Estimated by a model fitted to DFT

According to estimated HSE06, the zirconium-iodine pair (Zr_Al–I_N) in AlN has a pairing energy (> 0 is attractive) for neutral pair from neutral constituents of 1.22 eV.
According to ML-HSE06, the yttrium-cadmium pair (Y_Hf–Cd_Hf) in zircon-type HfSiO₄ has a pairing energy (> 0 is attractive) for Cd_Hf (q = -1) + Y_Hf (q = -1) → (Cd_Hf-Y_Hf) (q = -2) of -0.19 eV.
According to surrogate HSE06, a complex of a boron atom occupying a zinc lattice site and an oxygen interstitial in InGaZnO4 (IGZO) in P2/m (compositionally ordered alloy) has a pairing energy (> 0 is attractive) for neutral pair from neutral constituents of 0.91 eV.
At the estimated HSE06 level, the phosphorus-gallium pair (P_Ge–Ga_Ge) in zinc-blende Si₀.₅Ge₀.₅ in No. 216 (atomically ordered alloy) shows a pairing energy (> 0 is attractive) for Fermi energy at the conduction band edge of 0.35 eV.